Sc2O3 on top of WSe2 monolayer by ML-r2SCAN with hybrid band edges (remark: a learned potential made the glass; this method failed a lab check) → conduction-band offset ΔEc (insulator relative to the semiconductor) 2.01 eV
B2Te3 on top of InSb by ML-r2SCAN with hybrid band edges (remark: a learned potential made the glass; this method failed a lab check) → conduction-band offset ΔEc (insulator relative to the semiconductor) 2.31 eV